Machine-learning estimates, not calculations

According to ML-r²SCAN+rVV10, orthorhombic NiSi(001) on top of cementite-type Cr₃C(010) has a work of separation of 4.74 J/m².
At the ML-r²SCAN+rVV10 level, trigonal ZrTe₂(0001) on top of cubic Si(111) (remark: this method failed a lab check: work of separation) shows a work of separation of 1.2 J/m².
At the ML-r²SCAN+rVV10 level, orthorhombic MoO₃(100) on top of orthorhombic CaH₂(001) shows a work of separation of 0.77 J/m².
According to ML-r²SCAN+rVV10, hexagonal TaS₂(0001) on top of cubic LaPd₃(111) has a work of separation of 1.89 J/m².
At the ML-r²SCAN+rVV10 level, tetragonal WB(001) on top of trigonal PtSe₂(0001) shows a work of separation of 1.17 J/m².
According to ML-r²SCAN+rVV10, TaN(112̄0) (P6̄m2) on top of rhombohedral Ni₃S₂(011̄2) has a work of separation of 3.61 J/m².
At the ML-r²SCAN+rVV10 level, rosiaite-type PbSb₂O₆(101̄2) on top of tetragonal SrTiN₂(001) shows a work of separation of 1.48 J/m².
At the ML-r²SCAN+rVV10 level, orthorhombic ZrSi(001) on top of cubic SrMg(111) shows a work of separation of 1.94 J/m².
According to ML-r²SCAN+rVV10, A15 Nb₃Te(110) on top of orthorhombic LaGaO₃(100) (remark: this method failed a lab check: work of separation) has a work of separation of 2.79 J/m².
According to ML-r²SCAN+rVV10, Cd(0001) on La2SiO5(100) (X1 oxyorthosilicate structure) (remark: this method failed a lab check: a work of adhesion's change between two substrates) has a work of separation of 0.69 J/m².
According to ML-r²SCAN+rVV10, Pt(001)/TiSi-terminated Ti₅Si₃(0001) (remark: this method has passed no lab check, and failed one on pairs that react) has a work of separation of 5 J/m².
According to ML-r²SCAN+rVV10, I4/mcm Hf2Ge(101) on I41/a SrZnF4(101) (remark: this method failed a lab check: work of separation) has a work of separation of 1.84 J/m².
According to ML-r²SCAN+rVV10, Ce(001)/BaWO₄(001) (remark: this method failed a lab check: a work of adhesion's change between two substrates) has a work of separation of 1.03 J/m².
According to ML-r²SCAN+rVV10, cubic Ca(110) on top of orthorhombic perovskite NaMgF₃(001) (remark: this method failed a lab check: work of separation) has a work of separation of 0.73 J/m².
At the ML-r²SCAN+rVV10 level, hexagonal TiB₂(0001) on top of tetragonal ZrAl₃(101) shows a work of separation of 4.59 J/m².
According to ML-r²SCAN+rVV10, hcp Os(101̄1) on top of hexagonal BaAgP(101̄2) (remark: this method failed a lab check: work of separation) has a work of separation of 2.62 J/m².
At the ML-r²SCAN+rVV10 level, P63/mmc Ta2AlC(0001) on Fm-3m ScB12(111) shows a work of separation of 8.12 J/m².
According to ML-r²SCAN+rVV10, pyrite-type PdAs₂(100) on top of cubic SrS(100) (remark: this method failed a lab check: work of separation) has a work of separation of 0.64 J/m².
At the ML-r²SCAN+rVV10 level, C2/c BiO2(100) on Pnma LaGaO3(100) shows a work of separation of 0.85 J/m².
According to ML-r²SCAN+rVV10, orthorhombic SnS(100) on top of antifluorite Na₂O(111) has a work of separation of 0.3 J/m².
According to ML-r²SCAN+rVV10, orthorhombic ScGe₂(010) on top of orthorhombic Zr₂Se(100) has a work of separation of 2.08 J/m².
According to ML-r²SCAN+rVV10, La(111)/β-gallia-type Ga₂O₃(100) (remark: this method failed a lab check: a work of adhesion's change between two substrates) has a work of separation of 1.53 J/m².
According to ML-r²SCAN+rVV10, V(110)/BaO(110) (remark: this method failed a lab check: a work of adhesion's change between two substrates) has a work of separation of 1.84 J/m².
At the ML-r²SCAN+rVV10 level, rock-salt TbTe(100) on top of cubic GaAs(100) (remark: this method failed a lab check: work of separation) shows a work of separation of 1.07 J/m².